Neural-network predictions for materials that may not exist (not first-principles results).

cubic Li2ThBS4 (Fm-3) / ML-r²SCAN / static relative permittivity: 17.7
trigonal InSiAsSe (P3m1) / ML-r2SCAN and r2SCAN+rVV10 / static relative permittivity: 10.2
Er2Hf2O7 pyrochlore / ML-r²SCAN / static relative permittivity: 38.0
cubic ZrOS / ML-r²SCAN / static relative permittivity: 17.3
Cu3Si2Ag9Se10 (P-1) / ML-r2SCANh / static relative permittivity: 14.7
triclinic Gd3La13O24 (P1) / ML-r2SCAN and HSE06 / static relative permittivity: 16.9
triclinic Ca4Fe2Co3Au2O15 (P1) / ML-r²SCAN / static relative permittivity: 20.8
Fe2GaIrO6 (Ibca) / ML-PBEsol+U / static relative permittivity: 18.6
triclinic Cs6SrMgP2S10 (P-1) / ML-r2SCAN and r2SCAN+rVV10 / static relative permittivity: 7.2
monoclinic BaSr3Tc9Ni3O26 (P21) / ML-r2SCAN+U and HSE06 / static relative permittivity: 20.0
AgPTeO6 (P-31c) / ML-r²SCAN / static relative permittivity: 8.6
tetragonal SrAg2Se2 (P42/n) / ML-r2SCAN+rVV10 and PBEsol / static relative permittivity: 16.5
tetragonal AgZn2GaS4 (I-42m) / ML-r²SCAN / static relative permittivity: 8.8
trigonal MgHgS2O7 (P3) / ML-r2SCAN and HSE06 / static relative permittivity: 8.6
triclinic B2N2O7F2 (P-1) / ML-r²SCAN / static relative permittivity: 3.63
cubic Ba2OsH6 (Fm-3m) / ML-r²SCAN / static relative permittivity: 10.7
orthorhombic C12H13N3O6 (Fmm2) / ML-PBEsol+U / static relative permittivity: 4.35
orthorhombic MnZrSb2O8 (Cmmm) / ML-r2SCAN+U and HSE06 / static relative permittivity: 14.7
triclinic Sr5Ti8MoO24 (P1) / ML-r²SCAN / static relative permittivity: 46.8
orthorhombic AlPSe2S2 (P222) / ML-r2SCAN and r2SCAN+rVV10 / static relative permittivity: 5.26
monoclinic Ba2Ge3O8 (C2/m) / ML-r2SCAN+U and HSE06 / static relative permittivity: 13.1
Ba2WRe2O12 (P-1) / ML-r2SCAN and HSE06 / static relative permittivity: 8.0
tetragonal MgAlBS4 (I-4) / ML-r²SCAN / static relative permittivity: 7.2
monoclinic KNO2 (Cm) / ML-r²SCAN / static relative permittivity: 4.68
tetragonal NaSr4Si4N8F (P4nc) / ML-r²SCAN / static relative permittivity: 12.6
monoclinic CdBeO2 (P21/c) / ML-r2SCAN+U and HSE06 / static relative permittivity: 10.2
RbMnAs (P4/nmm) / ML-r2SCAN+rVV10 and HSE06 / static relative permittivity: 9.7
orthorhombic BaCaY2F10 (Cmc21) / ML-r²SCAN / static relative permittivity: 10.3
Ba2CaAl2O6 (R-3m) / ML-r²SCAN / static relative permittivity: 15.5
monoclinic NaMgBe2(BO3)2F (Cc) / ML-r²SCAN / static relative permittivity: 6.38
cubic Mg6GeO8 (Fm-3m) / ML-r2SCAN+rVV10 and HSE06 / static relative permittivity: 8.5
layered perovskite Sr2Nb2O7 (Cmc21) / ML-r²SCAN / static relative permittivity: 57.0